GaHfNiIr in F$\bar{4}$3m was studied in ML-r2SCAN, where its permittivity at 633 nm (ε1) equals 5.0.